Machine-learning estimates, not calculations

| compound | method | remark | work of separation [J/m²] |
|---|---|---|---|
| I4/mmm TiAl3(001) on Pm-3m BaZrO3(100) | ML-estimated r²SCAN+rVV10 | this method failed a lab check: work of separation | 1.53 |
| cubic LaH2(111) grown on hexagonal WC(10-10) | ML-estimated r²SCAN+rVV10 | - | 3.25 |
| rhombohedral KHoS2(10-14) grown on tetragonal ZnF2(101) | ML-estimated r²SCAN+rVV10 | - | 0.75 |
| Cmcm AgCuS(001) on F-43m GaP(111)B | ML-estimated r²SCAN+rVV10 | - | 2.18 |
| rhombohedral Bi(0001) grown on antifluorite Be2C(111) | ML-estimated r²SCAN+rVV10 | this method failed a lab check: work of separation | 0.39 |
| P63/mcm Ti5Si3(10-10) on Pm-3m TiRu(110) | ML-estimated r²SCAN+rVV10 | - | 5.06 |
| I-43d Y2C3(100) on I4mm Pb2ZrTiO6(110) [perovskite (100)] | ML-estimated r²SCAN+rVV10 | this method failed a lab check: work of separation | 2.12 |
| La(111)/SrMoO4(112) interface | ML-estimated r²SCAN+rVV10 | this method failed a lab check: a work of adhesion's change between two substrates | 1.69 |